Values estimated by a neural network for possibly hypothetical materials (not first-principles results).

We ran ML-r2SCAN on Mg2CuSn [Amm2] and found that its cohesive energy (E_coh) is 2.70 eV per atom.
We ran ML-r2SCAN+rVV10 on YLaNaCsTe2Se2 [P1] (300 K) and found that its median phonon group velocity (heat-carrying modes) is 1.53 km/s.